Formula; Space group; Theory; Result
triclinic NdGd₂TaAlGaO₁₀; P1̄; ML-r²SCAN; bulk modulus 192 GPa
monoclinic calcium magnesium beryllium selenide (CaMgBeSe₃); C2; ML-r2SCAN, without spin-orbit coupling, averaged at 300 K, over all directions; mean hole mass 0.89 mₑ